Predictions of a model fitted to DFT for known or invented materials (not simulated directly)

Compound; Symmetry; Case; Functional; Remark; Result
La2Y4Ni3O12; P1; (010) face; ML-r2SCAN+D4; -; ionization energy 4.60 eV
C14H11F2N3S; P-1; -; ML-r2SCAN+rVV10; -; bulk modulus 12.5 GPa
monolayer Bi2Te3 on NbC(100); -; -; ML-r2SCAN+rVV10 with HSE06 band edges; this method failed a lab check; electron barrier -0.86 eV
Ta3BN2; Immm; -; ML-DFT-HSE06; -; predicted band gap 0.00 eV
Sr2TiO4(001)/CuZn(110) interface; -; -; ML-r2SCAN+rVV10 with HSE06 band edges; -; electron barrier 0.90 eV
melt-quenched amorphous 58ZrO2·42PbO; -; -; ML-r2SCAN+rVV10; a learned potential made the glass; formation energy -2.83 eV/atom
KLu4Ti4Cr5O22; P21/m; -; ML-r2SCAN+U; -; bulk modulus 195 GPa
melt-quenched amorphous 65SiO2·27WO3·8MgO; -; -; ML-r2SCAN+rVV10; a learned potential made the glass; formation energy -2.68 eV/atom